Neural-network predictions for real and hypothetical materials (not first-principles results):

ML-DFT-r2SCAN predicts that the Ni–Sn antisite pair in orthorhombic Ni$_3$Sn (Pmmn) (charge: 0) has an antisite pair formation energy (nearby sites) of 1.58 eV. ML-DFT-r2SCAN predicts that a dilute Ru solute in Fe (I-43m) has a solution energy E$_{sol}$ (elemental solute reference) of 0.20 eV. ML-DFT-HSE06 predicts that Au vacancy in Sr3Zn2Au10O20 (R-3m) (remark: further charges may be stable) has a charge-state transition level (0/+1) referenced to the VBM of 0.83 eV. ML-r2SCAN+rVV10 gives triclinic Ga$_2$SnI$_8$ (P$\bar{1}$) an effective mass of a hole (m*$_h$) of 2.25 m₀. ML-r2SCAN with HSE06's shift gives amorphous La$_{0.34}$Si$_{0.25}$Al$_{0.2}$Hf$_{0.21}$O$_{1.73}$ (remark: a learned potential made the glass; this method failed a lab check) a predicted Tauc optical gap of 6.00 eV. ML-DFT-r2SCAN gives the (10$\bar{1}$) facet of monoclinic Li$_2$Sr$_2$HfTe$_5$ (C2/m) an ionization potential (IP) of 4.88 eV. ML-DFT-r2SCAN predicts that Hf2Cu2C3 (R-3m) has a room-temperature resistivity of 25.3 uOhm cm. an ML model of a dielectric-dependent hybrid + spin-orbit coupling gives the PbHfO$_3$/KTaO$_3$ heterojunction, (001) orientation, at the in-plane lattice constant of LaInO$_3$ (remark: this method failed a lab check) a conduction band discontinuity ΔE$_c$ (positive if higher in the second layer) of -0.60 eV. ML-r2SCAN+rVV10 with HSE06 band edges gives the orthorhombic LaBO$_3$(101)/rhombohedral La$_2$GeI$_2$(0001) interface a valence band discontinuity ΔE$_v$ (positive if higher in the film) of -1.48 eV. ML-DFT-r2SCAN predicts that hexagonal Mo$_4$GaGeC$_2$ (P$\bar{6}$m2) has a compression modulus of 220 GPa. ML-r2SCAN with HSE06 band edges predicts that the PdSb/H-terminated diamond(111) interface (remark: this method failed a lab check) has a φ$_{Bn}$ of 4.86 eV. ML-DFT-HSE06 gives Y2GeO4(CO3) (P-31m) a predicted bandgap of 6.16 eV. ML-HSE06 + spin-orbit coupling predicts that the Hg$_x$Mg$_{1-x}$Se (x = 0.0625)/GaAs$_{1-x}$Sb$_x$ (x = 0.8125) heterojunction, (001) orientation, at the in-plane lattice constant of GaSb (remark: this method failed a lab check) has a valence band discontinuity ΔE$_v$ (positive if higher in the first layer) of -2.04 eV. ML-r2SCAN+rVV10 with HSE06 band edges predicts that V(110) on CeO2(110) (fluorite structure) has a φ$_{Bn}$ of 0.50 eV. ML-DFT-r2SCAN gives a stack with a mixed oxide of cerium (75%) and molybdenum (25%) between amorphous SiO$_2$ and amorphous HfO$_2$ (remark: a learned potential made the glass; this method failed a lab check; the HfO2 is largely crystalline) a ΔV$_{th}$ of -0.474 V. ML-r2SCAN+rVV10 with HSE06 band edges predicts that the cubic LiBr(100)/cubic Ba$_2$MgWO$_6$(110) interface has a valence band discontinuity ΔE$_v$ (positive if higher in the film) of 0.48 eV. ML-r2SCAN+rVV10 predicts that Ag(001) on ZrSi(111) (FeB structure) (remark: this method failed a lab check) has a work of interfacial separation per unit area of 2.11 J/m2. ML-DFT-r2SCAN predicts that hexagonal Ca$_{10}$(O$_2$)(PO$_4$)$_6$ (P$\bar{6}$) has a formation enthalpy of -3.08 eV/atom. ML-DFT-r2SCAN predicts that cubic CaSc$_3$CoPd$_3$ (Im$\bar{3}$m) (remark: without LO-TO splitting) has a top zone-centre optical mode of 243 cm-1. ML-DFT-r2SCAN gives tetragonal ordered In$_{0.5}$Ga$_{2.5}$Sn$_2$ (P4/mmm) a compression modulus of 51.8 GPa. ML-DFT-r2SCAN predicts that tetragonal Ba$_2$SnAg$_4$Ge$_3$ (P$\bar{4}$m2) has a Drude plasma energy ħΩ_p of 4.49 eV. ML-DFT-HSE06 gives a Cl substitutional on S (Cl$_\text{S}$) in rhombohedral CdAlSbS (R3m) (remark: further charges may be stable) a charge-state transition level (0/+1) referenced to the VBM of 0.99 eV. ML-r2SCAN+rVV10 predicts that the (105) surface of La2CoRu2 (Immm) has an E$_{vac}$ − E$_F$ of 3.04 eV. an ML model of a dielectric-dependent hybrid + spin-orbit coupling gives the β-Ga$_2$O$_3$/β-(Al$_x$Ga$_{1-x}$)$_2$O$_3$ (x = 0.125) heterojunction, (010) orientation, at the in-plane lattice constant of β-Al$_{1.5}$In$_{0.25}$Ga$_{0.25}$O$_3$ (remark: this method failed a lab check) a valence band discontinuity ΔE$_v$ (positive if higher in the first layer) of -0.03 eV.